Note: every value here is a machine-learned estimate of the named method's result; none was calculated or measured. Some random noise has been added.

As for the interface between In(101) and rock salt-type VN(001) containing B at a coverage of 0.21 ML (remark: this method has passed no lab check, and failed one on pairs that react), the work of separation with estimated r²SCAN+rVV10 comes out at 1.5 J m⁻².
Applied to the Ni(001)-on-X2 oxyorthosilicate-type Y2SiO5(001) interface carrying P at a coverage of 0.38 ML (remark: this method failed a lab check: a work of adhesion's change between two substrates), estimated r²SCAN+rVV10 gives the relaxed work of separation (impurity left on the energetically preferred surface) as 1.0 J m⁻².
Going by estimated r²SCAN+rVV10, the relaxed interfacial work of separation for the NiAl(110)/CrB-type VB(101) boundary decorated with Cr impurities at 8.9e14 cm⁻² (remark: this method has passed no lab check, and failed one on pairs that react) should be 3.9 J m⁻².
For the Cr(110)-on-rock salt-type VC(001) interface carrying P at 10.4 atoms per nm² (remark: not checked against measurements), the estimated r²SCAN relaxed interfacial work of separation is 1.1 J m⁻².
Entry for the Sb(0001)-on-wurtzite-type ZnO(10-10) interface carrying Cr at a dose of 1.1e15 cm^-2 (remark: not checked against measurements): estimated r²SCAN work of separation after relaxation = 1.3 J m⁻².
Evaluating the relaxed film-substrate work of separation for a layer of Na(110) on a substrate of Ti-terminated Mn5Si3-type Ti5Si3(10-11) with 1.10 ML of Al sandwiched between them (remark: this method has passed no lab check, and failed one on pairs that react) with estimated r²SCAN+rVV10 gives 1.1 J m⁻².
The estimated r²SCAN+rVV10 data give the interfacial work of separation (both surfaces relaxed, impurity retained by the one that binds it more strongly) for Au(111) on C40-type VSi2(0001) with an amount of B equivalent to 0.43 ML between them (remark: this method has passed no lab check, and failed one on pairs that react) as about 2.4 J m⁻².
If you need the work of adhesion (energy per area to part the interface into relaxed surfaces, leaving the impurity where the energy is lower) for Sn(100) on δ-MoN-type MoN(0001) with 11.5 H atoms per square nanometre between them (remark: this method has passed no lab check, and failed one on pairs that react), estimated r²SCAN+rVV10 gives 0.5 J m⁻².
In the estimated r²SCAN+rVV10 description of the Ag(111)/Fe2P-type Pd2Si(11-21) junction incorporating 2.8 atoms of Cl per square nanometre (remark: this method has passed no lab check, and failed one on pairs that react), the impurity-modified work of separation is 1.1 J m⁻².
Property: interfacial work of separation (both surfaces relaxed, impurity retained by the one that binds it more strongly); system: the In(101)/cubic perovskite-type SrMoO3(110) interface after the addition of S at 0.58 monolayer coverage (remark: not checked against measurements); estimated r²SCAN value: 1.2 J m⁻².
The table lists the estimated r²SCAN+rVV10 interfacial work of separation for Cd(0001) deposited over F at 1.00 monolayer coverage on B-terminated aluminium diboride-type AlB2(0001) (remark: this method has passed no lab check, and failed one on pairs that react) as 0.65 J m⁻².
Within the estimated r²SCAN+rVV10 approximation, the relaxed work of separation for In(101) on rock salt-type VN(001) with a sheet density of 8.2e14 F atoms per cm² trapped beneath the film (remark: this method has passed no lab check, and failed one on pairs that react) takes the value 1.2 J m⁻².
According to estimated r²SCAN+rVV10, the relaxed adhesion energy (work per area to split the interface, minimized over which surface keeps the impurity) for the Cu(111)/zircon-type HfSiO4(100) stack with 6.4 atoms of N per square nanometre between the layers (remark: this method failed a lab check: a work of adhesion's change between two substrates) equals 0.27 J m⁻².
Our estimated r²SCAN estimate of the relaxed work of separation (impurity left on the energetically preferred surface) for the NiAl(110)/aluminium diboride-type YB2(10-11) stack with H at a dose of 1.2e15 cm^-2 between the layers (remark: not checked against measurements) is 0.8 J m⁻².
The estimated r²SCAN functional places the separation energy per unit area (after relaxation, impurity kept on the side that minimizes the energy) for the Co(0001)/B-type pentoxide-type Ta2O5(100) junction incorporating 10.0 Cl atoms per square nanometre (remark: not checked against measurements) at 0.04 J m⁻².
